Machine-learning estimates, not calculations

Nb<sub>2</sub>GaC(0001) (P6<sub>3</sub>/mmc)/YSi<sub>2</sub>(11-20) (P6/mmm)
functional: ML-predicted r²SCAN+rVV10
work of separation: 3.51 J/m^2

CaNb<sub>2</sub>O<sub>6</sub>(100) (Pbcn)/AlP(110) (F-43m)
functional: ML-predicted r²SCAN+rVV10
work of separation: 0.47 J/m^2

Mo(110) (Im-3m)/Ga<sub>2</sub>Te<sub>5</sub>(100) (I4/m)
functional: ML-predicted r²SCAN+rVV10
remark: this method failed a lab check: work of separation
work of separation: 2.47 J/m^2

I4/mcm Nb5Si3(110) on Im-3m Ir3Ge7(110)
functional: ML-predicted r²SCAN+rVV10
work of separation: 3.6 J/m^2

Fm-3m Cu(100) on I4/mmm Ca2ZnN2(001)
functional: ML-predicted r²SCAN+rVV10
remark: this method failed a lab check: work of separation
work of separation: 1.41 J/m^2

Pb(111) on LaInO3(001) (orthorhombic perovskite structure)
functional: ML-predicted r²SCAN+rVV10
remark: this method failed a lab check: a work of adhesion's change between two substrates
work of separation: 0.73 J/m^2

V(110) (Im-3m)/KMgF<sub>3</sub>(100) (Pm-3m)
functional: ML-predicted r²SCAN+rVV10
remark: this method failed a lab check: work of separation
work of separation: 0.63 J/m^2

Na<sub>2</sub>Te(110) (Fm-3m)/YTaO<sub>4</sub>(010) (P2/c)
functional: ML-predicted r²SCAN+rVV10
work of separation: 0.5 J/m^2

Ti(10-10) (P6<sub>3</sub>/mmc)/BaSi<sub>2</sub>O<sub>5</sub>(100) (Pnma)
functional: ML-predicted r²SCAN+rVV10
remark: this method failed a lab check: work of separation
work of separation: 1.15 J/m^2

Cu(001)/InTaO<sub>4</sub>(010)
functional: ML-predicted r²SCAN+rVV10
remark: this method failed a lab check: a work of adhesion's change between two substrates
work of separation: 1.47 J/m^2

Fm-3m ZrC(100) on P21/m TiS3(001)
functional: ML-predicted r²SCAN+rVV10
remark: this method failed a lab check: work of separation
work of separation: 1.45 J/m^2

Pm-3m NdZn(110) on Cmc21 Ge2ON2(100)
functional: ML-predicted r²SCAN+rVV10
remark: this method failed a lab check: work of separation
work of separation: 3.08 J/m^2

NbAs(001) (I4<sub>1</sub>md)/Hf<sub>3</sub>Ge<sub>2</sub>(110) (P4/mbm)
functional: ML-predicted r²SCAN+rVV10
work of separation: 4.21 J/m^2

Ce(111)/MoN(10−10)
functional: ML-predicted r²SCAN+rVV10
remark: this method has passed no lab check, and failed one on pairs that react
work of separation: 3.16 J/m^2

TaSi<sub>2</sub>(10-11) (P6<sub>4</sub>22)/Nb(111) (Im-3m)
functional: ML-predicted r²SCAN+rVV10
work of separation: 4.74 J/m^2

Pm-3m MgAg(100) on Pm-3m MgPd(110)
functional: ML-predicted r²SCAN+rVV10
work of separation: 1.96 J/m^2